A fitted model's guesses (not first-principles results).

| formula | space group | system | method | offset of occupied surface levels above the VB edge [eV] |
|---|---|---|---|---|
| Cs2HPO3(100) slab | Pnma | - | ML-DFT (r2SCAN) | 0.250 |
| Bi3GaOS5(100) slab | Pnma | - | ML-DFT (r2SCAN) | 0.238 |
| BaY2Si3O10(100) slab | P2_1/m | - | ML-DFT (r2SCAN) | 0.60 |
| BaTe2F10(001) slab | C2/c | - | ML-r2SCAN+rVV10 | 0.157 |
| SrZn2(SeO3)2Cl2(101) slab | P2_1 | - | ML-DFT (r2SCAN) | 0.421 |
| Gd2HfO5 | Pnma | (001) surface | ML-DFT (r2SCAN) | 0.59 |
| C9H14N2O7 | P21 | (102) surface | ML-DFT (r2SCAN) | 0.309 |
| BaAl4Te7(101) slab | Pc | - | ML-r2SCAN+rVV10 | 0.313 |
| Sr8Bi4OF2(103) slab | I4/mmm | - | ML-r2SCAN+rVV10 | 0.201 |
| ScV3O9(20-1) slab | C2/c | - | ML-DFT (r2SCAN) | 0.67 |
| CrMoF6(0001) slab | R-3 | - | ML-r2SCAN+U | 1.01 |
| Co4HfO8 | P-1 | (001) surface | ML-DFT (r2SCAN) | 0.274 |
| Hf3TiO8(101) slab | I-42m | - | ML-DFT (r2SCAN) | 0.151 |
| BaRa3O6(311) slab | C2/m | - | ML-r2SCAN+U | 0.200 |
| Sr2LaBiTe5 | Cmc21 | (110) surface | ML-r2SCAN+rVV10 | 0.157 |
| CaMnAsF | P4/nmm | (101) surface | ML-DFT (r2SCAN) | 0.255 |
| FeSc2O4(001) slab | P-1 | - | ML-r2SCAN+U | 0.186 |
| Ba2CaPd3O6(111) slab | Fmmm | - | ML-DFT (r2SCAN) | 0.260 |
| Ba3V4O13(20-1) slab | C2/c | - | ML-DFT (r2SCAN) | 0.355 |
| yttrium scandate(110) slab | Imma | - | ML-DFT (r2SCAN) | 0.196 |
| C4H8BNaO4(11-1) slab | C2/c | - | ML-r2SCAN+rVV10 | 0.331 |
| SrCu2(PO4)2 | P-1 | (010) surface | ML-r2SCAN+U | 0.272 |
| barium magnesium fluoride(310) slab | Cmc2_1 | - | ML-DFT (r2SCAN) | 0.59 |
| CaTe3 | P-421m | (100) surface | ML-r2SCAN+rVV10 | 0.144 |